Learned estimates of DFT results for real and hypothetical materials (not calculations):

When the Li_Hg defect in Zn3HgS4 (space group Pmn2_1) is calculated with an ML model of the study of a defect (r2SCAN, against HSE06's band edges, with one trapped carrier's self-interaction removed) (remark: further charges may be stable), the defect formation enthalpy at mid-gap EF under the growth conditions most favourable to the defect is -0.06 eV.

When Zn4AlLa5 (space group Imm2) is calculated with ML-r2SCAN, the ħω_p is 2.81 eV.

When a-Al0.43Y0.35Si0.17Ti0.05O1.61 is calculated with ML-r2SCAN (remark: a learned potential made the glass), the per-atom formation energy is -3.35 eV per atom.

We ran ML-r2SCAN on a-Hf0.48Zr0.27Zn0.14Ge0.11O1.86 (remark: a learned potential made the glass) and found that its DC dielectric constant is 18.6.

We ran ML-r2SCAN on Ru4Mg4Ba5 (space group I4/m) and found that its shear modulus of elasticity is 13.6 GPa.

When KNaLiBr3 (space group P21/m) is calculated with ML-r2SCAN+rVV10, the predicted electronic band gap is 4.93 eV.

We ran ML-r2SCAN on GaNb2DySr4O12 (space group R-3m) and found that its conduction-band effective mass is 1.26 m0.

When the (100) surface of FeS2 (space group Pa-3) (from the bulk band edges) is calculated with ML-r2SCAN, the IP is 5.46 eV.

When an amorphous indium oxide/monolayer molybdenum diselenide stack is calculated with ML-r2SCAN with hybrid band edges (remark: a learned potential made the glass; this method failed a lab check), the conduction-edge offset (In2O3 minus MoSe2) is -1.35 eV.

We ran ML-r2SCAN on a learned potential's paths on interstitial Rb (Rb_i) diffusion in Al2RbCsAs2O7 (space group Imm2) (ion charge: 2, path: the easiest) and found that its migration barrier is 0.56 eV.

We ran ML-r2SCAN+rVV10 with HSE06 band edges on monolayer antimonene/tin(101) (remark: this method failed a lab check) and found that its Schottky barrier Φn is 0.74 eV.

We ran ML-r2SCAN+U on V2ZrScO6 (space group P1) (remark: without LO-TO splitting) and found that its highest optical phonon frequency at Γ is 646 cm-1.

When Cs2BeSnTe4 (space group C2/m) is calculated with ML-r2SCAN+rVV10, the isotopically pure average lattice thermal conductivity at 300 K (r2SCAN, BTE) is 0.49 W/(m·K).

When AlGaSeS2 (space group Cc) is calculated with ML-r2SCAN (remark: without LO-TO splitting), the highest optical phonon frequency at Γ is 467 cm-1.

We ran ML-r2SCAN+rVV10 on Hf2Th4Se2S9O (space group C2/c) and found that its shear modulus of elasticity is 37.3 GPa.

When Cd6Cu5Mn (space group Immm) is calculated with ML-r2SCAN, the ħω_p is 6.80 eV.

We ran ML-r2SCAN+rVV10 on the Vac_Ba⁰ defect in AgBaGe3 (space group I4mm) (Ba-rich) and found that its energy of formation is 3.76 eV.

We ran an ML model of a dielectric-dependent hybrid with spin–orbit coupling on the β-AlGaO3/β-Al0.5In0.25Ga1.25O3 heterojunction, coherently strained to (−201)-oriented β-Al0.5Ga1.5O3 (remark: this method failed a lab check) and found that its Ec(β-Al0.5In0.25Ga1.25O3) - Ec(β-AlGaO3) is -0.61 eV.

We ran ML-r2SCAN on Ti11CN4 (space group R-3m) and found that its bulk resistivity at room temperature is 68 micro-ohm cm.

We ran ML-r2SCAN on a (100)-oriented MoLa2O6 surface (space group P2_1/c) and found that its γ_surf is 0.63 J m⁻².

When P63/mmc Ti2AlC(0001) on P63/mmc MoSe2(0001) is calculated with ML-r2SCAN+rVV10 (remark: this method failed a lab check), the work of separation W_sep is 2.07 J m⁻².

When InBa2Si (space group Amm2) is calculated with ML-r2SCAN, the formation energy from the elements is -0.51 eV per atom.

We ran ML-r2SCAN on S and K on each other's sites in KNH2SO3 (space group Pbcm) (charge: 0) and found that its antisite pair formation energy (nearby sites) is 5.31 eV.

When In10OF19 (space group Amm2) is calculated with ML-r2SCAN+U, the conduction-band effective mass is 1.30 m0.